## GaNiPm3S7 (P63, #173)
ML-DFT (r2SCAN) results
mean sound speed: 2.85 km/s

## C14H8Br2S2 (P21212, #18)
ML-r²SCAN+rVV10 shifted to the HSE06 gap results
onset of direct absorption at 1 per μm: 3.88 eV

## MgLa2SrS5 (C2/c, #15)
ML-DFT (r2SCAN) results
strongest infrared line's intensity: 755 km/mol

## HgICl (Cmc21, #36)
ML-r²SCAN+rVV10 results
cohesive energy with spin-orbit coupling: 1.68 eV/atom